N on S's site in RuS2 [Pbca] was studied in ML-r²SCAN+rVV10 with HSE06 band edges (remark: further charges may be stable), where its (−1/0) CTL above the VBM equals 0.76 eV. Within ML-r²SCAN+rVV10 with HSE06 band edges, C2/m Al2O3(100) on P21/m Zn3Mo2O9(001) is found to have a valence band offset ΔEv (positive if lower in Zn3Mo2O9) of -0.34 eV. Within ML-r²SCAN+rVV10, amorphous C74H10W16 (density 2.117 g/cm³) (remark: a learned potential made the glass) is found to have an energy of formation from the elements of 0.43 eV atom⁻¹. AlGa3P4 [No. 121] (at a temperature of 300 K) was studied in ML-r²SCAN, where its lattice thermal conductivity without isotope scattering equals 58 W/m·K.